Estimates for ideal, clean interfaces

hexagonal Zr5Ge3(10-10) on a cubic AuZn(110) substrate / ML-estimated r²SCAN+rVV10 / ideal work of separation 3.5 J/m2